1. cubic KAg3Ge4Si3S12 in P-43n, at 300 K: ML-r2SCAN+rVV10 heat-carrier mean free path (median) 24.3 nm
2. monoclinic Na2Te6O13 in C2/m: ML-r2SCAN shifted to the HSE06 gap optical absorption edge at 10 μm⁻¹ (direct transitions only) 4.58 eV